ML-r2SCAN+rVV10 predicts that TiO2(110) (P4_2/mnm) covered by hexagonal AlB2(10-12) (remark: this method failed a lab check) has an ideal work of separation (W_sep) of 1.6 J/m^2.
ML-r2SCAN+rVV10 predicts that α-CdP2(100) covered by rhombohedral NdAlO3(01-12) (remark: this method failed a lab check) has an ideal work of separation (W_sep) of 1.2 J/m^2.
ML-HSE06 on a learned potential's paths gives Cl migration by the vacancy mechanism in MgCl2 (R-3m) (charge: -1, path: the easiest) a migration barrier E_m of 0.6 eV.
ML-r2SCAN+rVV10 with HSE06 band edges predicts that a L12 VRh3(100)/rhombohedral CuInO2(01-12) Schottky contact (remark: this method failed a lab check) has an n-type Schottky barrier height of 0.3 eV.
ML-r2SCAN on a learned potential's paths predicts that Cd interstitial migration in Pr6Cd16N (Im-3m) (path: the easiest) has a migration barrier E_m of 0.2 eV.
ML-r2SCAN and r2SCAN+rVV10 gives Ge2OS3 (Cm) a static ε_r of 5.9.
an ML model of a learned potential gives amorphous Si0.84Al0.16O1.169N0.501 a ρ of 2.6 g/cm3.
ML-r2SCAN, quasi-harmonic to first order gives Mn4Ga12Fe7Ru (I4/mmm) an α_V/3 at 300 K (r2SCAN) of 15 ppm/K.
ML-DFT-r2SCAN gives Li2Pt3Cu2 (I-42d) a predicted bandgap energy of 0.0 eV.
ML-DFT-r2SCAN gives Li3CePu2Se6 (C2/m) a bulk modulus of 42 GPa.
ML-DFT-HSE06 gives a S vacancy (V_S) in MgS (magnesium sulfide) (Fm-3m) (remark: further charges may be stable) a (+/0) donor level above the valence band of 2.6 eV.
ML-r2SCAN+rVV10 gives PtSb2S4 (P2_1/c) a m_e* of 0.6 mₑ.
ML-r2SCAN+rVV10 predicts that YAsO3 (R-3) has a bulk modulus of 36 GPa.
ML-DFT-r2SCAN predicts that the (110) surface of Ti2ScAl3 (Cmmm) has a workfunction of 3.8 eV.
ML-DFT-HSE06 gives Ba4OF6 (C222_1) a predicted bandgap energy of 5.2 eV.
ML-DFT-r2SCAN gives Ca3Au/AlGaN2(0001) an interfacial energy σ of 0.6 J/m^2.
ML-DFT-r2SCAN predicts that ordered Ba0.5Ca1.5Si (Pmc2_1) has a static ε_r of 28.
ML-DFT-r2SCAN predicts that amorphous Hf68Cu32 (remark: a learned potential made the glass) has an energy of formation of 0.0 eV/atom.
ML-DFT-r2SCAN gives Mn2RuIr6 (P-1) a rigidity modulus of 163 GPa.
ML-r2SCAN+U gives BiZnVO5 (P2_1/c) (at 300 K) an isotopically pure lattice thermal conductivity of 1.8 W/m·K.
ML-DFT-r2SCAN predicts that an AlAu gate on a-ZrO2 (remark: a learned potential made the glass) has an unrelaxed W_sep of 2.0 J/m^2.
ML-DFT-r2SCAN predicts that amorphous 64.2SrO-25.8Al2O3-10.1ZrO2 (mol%) (remark: a learned potential made the glass) has a low-frequency dielectric constant of 12.
ML-r2SCAN+rVV10 predicts that cubic InP(110) covered by cubic GaN(110) (remark: this method failed a lab check) has an ideal work of separation (W_sep) of 1.2 J/m^2.
ML-DFT-r2SCAN predicts that a neutral O vacancy (V_O) in Cu8AuGa7O16 (P1) (O-rich) has a defect formation energy of 2.6 eV.